In place of calculations or measurements, all entries below give a machine-learned model's estimate of what the named method would yield. Some random noise has been added.

As for the Fe interstitial paired with substitutional Sr on the Hf site at nearest-neighbour distance in HfO2 (P21/c), the neutral binding energy (referenced to the two isolated neutral defects, positive if pairing is favoured) with ML-estimated HSE06 comes out at about 5.42 eV.
The pairing energy (isolated neutral defects minus neutral pair, positive if bound) obtained with ML-estimated HSE06 for the As-on-O substitution paired with an extra Ta atom between lattice sites at nearest-neighbour distance in SrTiO3 is 3.2 eV.
Our ML-estimated HSE06 estimate of the neutral complex binding energy for a vacancy left by a missing Ga atom with interstitial O as its nearest neighbour in zinc-blende GaSb is 1.0 eV.
When GaP (F-43m) with H at a site normally held by P sitting right next to substitutional Si on the P site is treated with ML-estimated HSE06, the association energy (energy released on pairing, with all species neutral) is about 0.9 eV.
Going by ML-estimated HSE06, the binding energy for one Co atom in an interstitial position directly beside Sc at an interstitial site in ZnSe (remark: all defects neutral) should be 2.3 eV.
Checked the ML-estimated HSE06 pairwise binding energy for one vanadium atom in place of a host Ca atom immediately neighbouring Mn on the Ca sublattice in fluorite CaF2 (remark: all defects neutral) and got 1.41 eV.
We consider a complex of Re at a site normally held by Si and one F atom in place of a host C atom at nearest-neighbour separation in SiC (F-43m), for which the ML-estimated HSE06 complex binding energy (sum of the two neutral formation energies minus that of the neutral pair) is 2.4 eV.
When a defect pair in anatase TiO2 with a single O vacancy next to substitutional In on the Ti site is treated with ML-estimated HSE06, the complex binding energy (sum of the two neutral formation energies minus that of the neutral pair) is 3.4 eV.
With exchange and correlation described by ML-estimated HSE06, the pair dissociation energy (energy needed to split the neutral pair into isolated neutral defects) for a complex of the H-on-O substitution and substitutional Sb on the Ti site at nearest-neighbour separation in rutile TiO2 is 2.0 eV.
The pair stabilization energy (energy saved by combining two neutral defects into a neutral complex) for a defect pair in InP (F-43m) with interstitial Cu next to an interstitial Mn atom, according to ML-estimated HSE06, is about 0.4 eV.
For the neutral-pair binding energy (positive when the pair is more stable than its separate neutral parts) of a vacancy left by a missing Zn atom paired with Mo at a site normally held by Zn at nearest-neighbour distance in ZnSe (F-43m), ML-estimated HSE06 yields 2.7 eV.
According to ML-estimated HSE06, the pairwise binding energy for one P atom in place of a host O atom and the P-on-O substitution side by side in In2O3 (Ia-3) (remark: all defects neutral) equals -0.1 eV.
Going by ML-estimated HSE06, the defect-pair binding energy for the Ta-on-Sn substitution and Bi occupying one Sn site in adjacent positions in the litharge-type SnO lattice (remark: all defects neutral) should be 0.3 eV.
Our ML-estimated HSE06 estimate of the binding energy (separated minus paired, all defects neutral) for a defect pair in θ-Al2O3 with substitutional Y on the Al site next to Ru substituting for Al is 0.9 eV.
The ML-estimated HSE06 number for the neutral complex binding energy of a single N atom replacing Mo in the first coordination shell of an added Ag atom on top of the layer in monolayer MoTe2 is 2.71 eV.
For reference, the ML-estimated HSE06 pair stabilization energy (energy saved by combining two neutral defects into a neutral complex) for a pair of adjacent defects in GeO2 (P3121) comprising interstitial B and Li at an interstitial site is about 2.0 eV.
